Output of a DFT surrogate for materials that may not exist

Crystal & Symmetry & Case & Method & Remark & Result \\
\hline
K$_2$CuAsO$_4$ & P2$_1$/m & - & ML-r2SCAN meta-GGA & - & electron effective mass m* 0.6 m_e \\
lambda-SmBO$_3$ & - & (1 0 2) face & ML-r2SCAN meta-GGA & 4f levels left out & IP 5.9 eV \\